Learned estimates of DFT results for known or invented materials (not simulated directly).

| formula | functional | remark | n-type Schottky barrier height [eV] |
|---|---|---|---|
| Fm-3m InTe(110) on I-42d ZnGeP2(101) | ML-r²SCAN+rVV10 with HSE06 band edges | this method failed a lab check | 1.15 |